Values estimated by a neural network (not first-principles results):

ML-r²SCAN gives Pd₃IrSr₂Ge₄ (P4̄m2) an elastic tensor component C66 of 23.0 GPa.

ML-r²SCAN predicts that Mg10Zr6Sc4Ni10Bi25 (Pmmm) has an elastic tensor component C66 of 40.1 GPa.

ML-r²SCAN predicts that PtNiScY (Amm2) has an elastic tensor component C66 of 45.1 GPa.

ML-r²SCAN gives ScGe₂B₂Ir₂Pd₃ (I4/mmm) an elastic tensor component C66 of 93.2 GPa.

ML-r²SCAN gives Au₂SnVAl₂Zr₃ (P2₁/m) an elastic tensor component C66 of 76.0 GPa.

ML-r2SCAN+rVV10 predicts that GeSi₅ (C2) has an elastic tensor component C66 of 68.5 GPa.

ML-r²SCAN gives TlAuPd₆ (C2/m) an elastic tensor component C66 of 59.3 GPa.

ML-r²SCAN predicts that TiV6Pt4O (P21212) has an elastic tensor component C66 of 105.1 GPa.

ML-r²SCAN predicts that Zn₄IrCoY₂ (Amm2) has an elastic tensor component C66 of 63.7 GPa.

ML-r²SCAN gives HfZn₂O₄ (Cmmm) an elastic tensor component C66 of 43.4 GPa.

ML-r²SCAN gives GaCo₂Sc₂ (Immm) an elastic tensor component C66 of 61.5 GPa.

ML-r²SCAN gives NiGdSb₂ (P4/nmm) an elastic tensor component C66 of 44.0 GPa.

ML-r2SCAN+U predicts that Cu₂Fe₃MoP₆O₂₄ (P1) has an elastic tensor component C66 of 47.3 GPa.

ML-r2SCAN+rVV10 predicts that CuSe2Cl (P21/c) has an elastic tensor component C66 of 14.6 GPa.

ML-r²SCAN gives ScNaP₂O₆ (P1̄) an elastic tensor component C66 of 39.5 GPa.

ML-r²SCAN gives AgY₅Ge₄ (Cmc2₁) an elastic tensor component C66 of 56.2 GPa.